About these data: all values are estimated by a machine-learned model of the named method and are neither calculated nor measured. Some random noise has been added.

Modelling a complex of the Bi-on-Ge substitution and an extra Ru atom between lattice sites at nearest-neighbour separation in SiGe, ordered as zinc blende (the real alloy is random) with ML-predicted HSE06, one finds that the pair dissociation energy (energy needed to split the neutral pair into isolated neutral defects) is about 0.2 eV.
ML-predicted HSE06 predicts the interstitial binding energy (relative to the existing neutral cluster and a distant neutral interstitial, positive if bound) for Si (Fd-3m) containing a single Pd interstitial attached to a monovacancy with two In substituted in its first shell to be 2.78 eV.
For a single B2V defect in germanium after capturing an extra B atom between lattice sites, we find the ML-predicted HSE06 neutral-interstitial binding energy to be about 5.3 eV.
Turning to a pair of adjacent defects in Si (Fd-3m) comprising the Fe_i defect and a single Te atom replacing Si, the ML-predicted HSE06 pair binding energy (energy of the isolated neutral defects minus that of the neutral pair) amounts to 0.47 eV.
Question: For the Ru interstitial attached to the vacancy-dopant cluster Ga2V in Si, what is the neutral-interstitial binding energy in ML-predicted HSE06? Answer: 3.0 eV.
For a single vanadium atom replacing Si as a nearest neighbour of the Nb-on-Si substitution in SiGe, ordered as zinc blende (the real alloy is random), ML-predicted HSE06 gives the defect-pair binding energy (all species neutral, positive for attraction) as 1.01 eV.
For the nearest-neighbour pair of the Be-on-Ge substitution and the Na interstitial in germanium, the neutral-pair binding energy at the ML-predicted HSE06 level of theory is 1.2 eV.
Density functional theory with ML-predicted HSE06 puts the neutral-pair binding energy (positive when the pair is more stable than its separate neutral parts) for the first-neighbour pair formed by Ag on the Ge sublattice and Re occupying one Si site in SiGe, ordered as zinc blende (the real alloy is random) at 1.15 eV.
What does ML-predicted HSE06 give for the total cluster binding energy of the GeBi2V complex in Si (remark: all defects neutral)? about 3.92 eV.
Turning to a vacancy decorated with four Te on adjacent substitutional sites in silicon after capturing Pt at an interstitial site, the ML-predicted HSE06 incremental binding energy (separate cluster and interstitial minus the combined complex, all neutral) amounts to 0.6 eV.
In the ML-predicted HSE06 description of S occupying one Si site with one B atom in an interstitial position as its nearest neighbour in SiGe, ordered as zinc blende (the real alloy is random), the complex binding energy (sum of the two neutral formation energies minus that of the neutral pair) is about 2.66 eV.
Our ML-predicted HSE06 estimate of the pair binding energy (energy of the isolated neutral defects minus that of the neutral pair) for the first-neighbour pair formed by H on a host lattice site and a single Al interstitial in germanium is 3.7 eV.
The pairwise binding energy obtained with ML-predicted HSE06 for the first-neighbour pair formed by one Cu atom in an interstitial position and O occupying one Si site in SiGe, ordered as zinc blende (the real alloy is random) (remark: all defects neutral) is 1.60 eV.
